Surrogate-model predictions

ML-estimated HSE06 predicts that a nearest-neighbor pair of a Li_Ga substitution and In in place of one Ga atom in zinc-blende GaAs has a binding energy for all-neutral constituents of 0.05 eV. ML-estimated HSE06 gives Na substituting for Al directly beside the H interstitial in alpha-Al2O3 [R-3c] a E_B (neutral) of 6.17 eV. estimated HSE06 predicts that Ga on O's site next to S on O's site in Si2N2O [Cmc21] has a binding energy (positive if they attract) (Ga_O(-1) + S_O(0) → Ga_O–S_O(-1)) of 0.55 eV. ML-HSE06 predicts that a complex of a single Se atom replacing O and a vacant Hf site at nearest-neighbour separation in monoclinic HfO2 [P21/c] (remark: shallow levels aren't counted) has a +2/0 thermodynamic level (from VBM) of 2.42 eV.